Estimates, from a fitted model

Columns: ML-estimated elastic constant C11 [GPa]; ML-estimated volume per atom [Å^3]; ML-estimated melting temperature [kelvin]; ML-estimated heat conductivity [W/(m K)]; ML-estimated elastic modulus E [GPa]
Mn3SeO6 (Ia-3) = 148 12.50 1393 2.23 90
MgBrF = 99 18.67 1129 3.77 59
Cr0.7191S0.0459O2 = 80 14.50 637 3.26 33
RbCuF3 (Pm-3m) = 83 14.15 1080 2.34 76
Ni2B2CSe = 309 10.36 1393 19.6 200
Mn3MgTa2O9 = 261 11.47 1838 2.68 180
K7Nd2Pb2Br17 = 29.2 34.3 815 0.325 20
Ag0.99Be0.01 = 123 16.96 1226 384 80